# Learned estimates of DFT results for materials that may not exist (not simulated directly)

Calculations on CdZrF6 in Fm-3m (at 300 K) with ML-DFT (r2SCAN) yield a tunnelling percent of conductivity of 21.6.

With ML-DFT (r2SCAN), we obtain for Zr$_{12}$YTi$_3$ in P4/mmm, tetragonal a reflectance (633 nm) of 59.0 %.

With ML-DFT (r2SCAN), we obtain for Mg$_2$PZn$_6$ in P$\bar{3}$m1, trigonal an absorption of a small sphere in water (700 to 1350 nm) of 2.94 μm²/μm³.

With ML-DFT (r2SCAN), we obtain for AuCo$_2$V$_8$ in C2/m, monoclinic a Poisson ratio of 0.311.